Estimates from a network trained on simulations for materials that may not exist (not calculations).

compound & space group & system & theory & result \\
\hline
SrBiO$_2$(VO$_3$) & Cm & - & ML-r²SCAN & clamped-ion dielectric permittivity ε(∞) 4.05 \\
Be5Ni6Ge4O15 & P-1 & - & ML-r2SCAN, quasi-harmonic to first order & r²SCAN orientation-averaged coefficient of linear thermal expansion at 300 K 5.7 ppm/K \\
CeIrGeH & I4/mmm & - & ML-r²SCAN & ΔE$_f$ -0.84 eV per atom \\
Au$_3$Fe & P4/mmm & (212)-oriented surface & ML-r²SCAN & surface energy σ 1.00 J/m² \\